ML-r²SCAN gives tungsten mononitride on top of 6H-SiC(000-1) an interfacial energy of -0.76 J/m^2. ML-HSE predicts that LiCrTiO<sub>4</sub> (#60) has an estimated energy gap of 3.80 eV.